Estimates for ideal, clean interfaces

Formula & Theory & Remark & Result \\
\hline
orthorhombic Cu3Sn(100) on hexagonal lithium peroxide (0001) & ML-estimated r2SCAN+rVV10 & this method failed a lab check: work of separation & separation work 0.99 J m-2 \\
tetragonal yttrium tetraboride (001) on orthorhombic nickel monosilicide (001) & ML-estimated r2SCAN+rVV10 & - & separation work 2.96 J m-2 \\
Fd-3m ScNi2(110) on Im-3 IrAs3(110) & ML-estimated r2SCAN+rVV10 & this method failed a lab check: work of separation & separation work 3.49 J m-2 \\
nickel(111) in contact with dinickel boride (112) & ML-estimated r2SCAN+rVV10 & this method has passed no lab check, and failed one on pairs that react & ideal work of separation (W_sep) 4.22 J m-2 \\
Im-3m Fe(100) on Pnma YCuS2(100) & ML-estimated r2SCAN+rVV10 & this method failed a lab check: work of separation & separation work 1.52 J m-2 \\
P21/m TaSe3(10-1) on P63/mmc Tm(0001) & ML-estimated r2SCAN+rVV10 & - & separation work 3 J m-2 \\
tetragonal titanium hydride (101) on tetragonal NbIr(100) & ML-estimated r2SCAN+rVV10 & - & separation work 3.84 J m-2 \\
rhombohedral nickel subsulfide (01-12) on orthorhombic SRO(010) & ML-estimated r2SCAN+rVV10 & - & separation work 2.57 J m-2 \\
trigonal IrGe4(0001) on cubic rhodium(100) & ML-estimated r2SCAN+rVV10 & - & separation work 4.2 J m-2 \\
orthorhombic Cu3Sn(100) on titanium dioxide (110) [P4_2/mnm] & ML-estimated r2SCAN+rVV10 & this method failed a lab check: work of separation & separation work 0.58 J m-2 \\
orthorhombic ditungsten carbide (101) on hexagonal tantalum diboride (10-12) & ML-estimated r2SCAN+rVV10 & - & separation work 4.77 J m-2 \\
P21/c ZrO2(110) on R-3m KLaTe2(10-11) & ML-estimated r2SCAN+rVV10 & - & separation work 0.57 J m-2 \\
cubic Cu3Au(111) on trigonal SrGeTeO6(0001) & ML-estimated r2SCAN+rVV10 & this method failed a lab check: work of separation & separation work 0.48 J m-2 \\
cubic silver(111) on orthorhombic Ti9Se2(010) & ML-estimated r2SCAN+rVV10 & - & separation work 1.82 J m-2 \\
yttrium(0001) in contact with scandium oxide (110) & ML-estimated r2SCAN+rVV10 & this method failed a lab check: a work of adhesion's change between two substrates & ideal work of separation (W_sep) 1.68 J m-2 \\
silica(100) [I-42d] on rhombohedral barium hexafluorotitanate (01-12) & ML-estimated r2SCAN+rVV10 & - & separation work 2.07 J m-2 \\